Estimates for ideal, clean interfaces

tin (100)–divanadium carbide (110) (ζ-Fe2N type) interface
functional: estimated r²SCAN+rVV10
remark: this method has passed no lab check, and failed one on pairs that react
work of separation: 2.73 J/m^2